Machine-learning estimates, not calculations

## LaCuO$_{3}$(10$\bar{1}$4) (R$\bar{3}$c) on CdSe(110) (F$\bar{4}$3m)
ML-r²SCAN+rVV10 results
remark: this method failed a lab check: work of separation
work of separation: 0.83 J/m²

## Ni(111) coating on MoO$_{2}$(100)
ML-r²SCAN+rVV10 results
remark: this method has passed no lab check, and failed one on pairs that react
work of separation: 2.05 J/m²